Surrogate-model predictions for materials that may not exist (not calculations)

compound; space group; theory; remark; result
tetragonal MgSnCo₄Ti₂; I4₁/amd, #141; ML-r2SCAN+rVV10; -; bulk modulus 156 GPa
Si₀.₁₅₆₂₅Ge₀.₇₁₈₇₅Sn₀.₁₂₅/Ga₀.₅Al₀.₅As (substrate: Ge(110)); -; ML-HSE06 with spin–orbit coupling; this method failed a lab check; E_v(Si₀.₁₅₆₂₅Ge₀.₇₁₈₇₅Sn₀.₁₂₅) - E_v(Al₀.₅Ga₀.₅As) 1.03 eV